Machine-learning estimates, not calculations

- Ge-I, nickel–boron complex (Ni$_{\mathrm{i}}$–B$_{\mathrm{Ge}}$): estimated HSE06 association energy (isolated defects minus complex) for B$_{\mathrm{Ge}}$′ + Ni$_{\mathrm{i}}^{×}$ ⇌ (B$_{\mathrm{Ge}}$–Ni$_{\mathrm{i}}$)′ 0.18 eV
- monoclinic HfO$_{2}$ in P2$_{1}$/c, #14, niobium–hafnium complex (Nb$_{\mathrm{Hf}}$–Hf$_{\mathrm{O}}$): ML-HSE06 association energy (isolated defects minus complex) for Hf$_{\mathrm{O}}^{×}$ + Nb$_{\mathrm{Hf}}^{×}$ ⇌ (Hf$_{\mathrm{O}}$–Nb$_{\mathrm{Hf}}$)$^{×}$ 1.48 eV
- α-quartz SiO$_{2}$ in P3$_{2}$21, #154, complex formed by the vanadium interstitial and substitutional gallium on the oxygen site: surrogate HSE06 association energy (isolated defects minus complex) for Ga$_{\mathrm{O}}^{×}$ + vanadium$_{\mathrm{i}}^{•}$ ⇌ (Ga$_{\mathrm{O}}$–vanadium$_{\mathrm{i}}$)$^{•}$ 3.05 eV
- hexagonal La$_{2}$O$_{3}$ in P$\bar{3}$m1, #164, hydrogen–calcium complex (H$_{\mathrm{i}}$–Ca$_{\mathrm{La}}$): ML-estimated HSE06 association energy (isolated defects minus complex) for Ca$_{\mathrm{La}}^{×}$ + H$_{\mathrm{i}}^{•}$ ⇌ (Ca$_{\mathrm{La}}$–H$_{\mathrm{i}}$)$^{•}$ 0.38 eV